Q: What does ML-r2SCAN give for Sc2TiO5 (space group Cmc21)?
A: The largest piezoelectric shear constant d is 2.00 pC/N.

Task: estimate the ML-r2SCAN+U and HSE06 result for V2Ni3O8 (space group Cmc2_1).
Answer: largest piezoelectric shear constant d 1.78 pC/N

Task: estimate the ML-r2SCAN+rVV10 and r2SCAN result for InCaAsTe (space group R3m).
Answer: largest piezoelectric shear constant d 12.2 pC/N

Q: What does ML-r2SCAN give for BeSi6N8 (space group Imm2)?
A: The largest piezoelectric shear constant d is 1.50 pC/N.

Task: estimate the ML-r2SCAN+U and HSE06 result for Mo3YNaO8 (space group P3m1).
Answer: largest piezoelectric shear constant d 6.3 pC/N

Task: estimate the ML-r2SCAN+rVV10 and r2SCAN result for Al3In3SiS8 (space group P222).
Answer: largest piezoelectric shear constant d 16.9 pC/N

Task: estimate the ML-r2SCAN result for ScZn2O2N (space group Cmc2_1).
Answer: largest piezoelectric shear constant d 14.3 pC/N

Q: What does ML-r2SCAN and HSE06 give for Na3BiC3O9 (space group I222)?
A: The largest piezoelectric shear constant d is 13.1 pC/N.

Task: estimate the ML-r2SCAN+U and HSE06 result for Co9Zr3S10O5 (space group Pc).
Answer: largest piezoelectric shear constant d 7.1 pC/N

Task: estimate the ML-r2SCAN result for Ni4SrBa3F16 (space group Cm).
Answer: largest piezoelectric shear constant d 15.3 pC/N

Task: estimate the ML-r2SCAN+rVV10 and r2SCAN result for Cs2S2 (space group P-62m).
Answer: largest piezoelectric shear constant d 6.8 pC/N

Task: estimate the ML-r2SCAN result for Li2NaPO4 (space group Pmn2_1).
Answer: largest piezoelectric shear constant d 11.1 pC/N

Q: What does ML-r2SCAN give for RuLaCa2O6 (space group Pc)?
A: The largest piezoelectric shear constant d is 6.5 pC/N.

Q: What does ML-r2SCAN give for Bi3WO6(AcO3) (space group P63)?
A: The largest piezoelectric shear constant d is 41 pC/N.

Task: estimate the ML-r2SCAN result for BiGa2Mg2NO5 (space group P2_12_12_1).
Answer: largest piezoelectric shear constant d 4.8 pC/N

Q: What does ML-r2SCAN give for Li2SrGeS4 (space group I222)?
A: The largest piezoelectric shear constant d is 10.2 pC/N.

Q: What does ML-r2SCAN+rVV10 and r2SCAN give for SnAg2SeS2 (space group Imm2)?
A: The largest piezoelectric shear constant d is 19.4 pC/N.

Task: estimate the ML-r2SCAN+rVV10 and r2SCAN result for Sn2SeS3 (space group R32).
Answer: largest piezoelectric shear constant d 3.7 pC/N

Q: What does ML-r2SCAN give for VIrSi (space group F-43m)?
A: The largest piezoelectric shear constant d is 5.2 pC/N.

Q: What does ML-r2SCAN+rVV10 and r2SCAN give for Ag2Ba6GeTe5S4 (space group P1)?
A: The largest piezoelectric shear constant d is 9.3 pC/N.

Q: What does ML-r2SCAN+U and HSE06 give for Ca2PrYO6 (space group R3)?
A: The largest piezoelectric shear constant d is 10.2 pC/N.

Q: What does ML-r2SCAN+rVV10 and r2SCAN give for Ca2Ra2SbAsO (space group I4mm)?
A: The largest piezoelectric shear constant d is 7.2 pC/N.

Task: estimate the ML-r2SCAN+rVV10 and r2SCAN result for CdAg2SiTe2Se2 (space group Fmm2).
Answer: largest piezoelectric shear constant d 10.7 pC/N

Q: What does ML-r2SCAN give for Ag3SbSe4 (space group Pmn21)?
A: The largest piezoelectric shear constant d is 21.2 pC/N.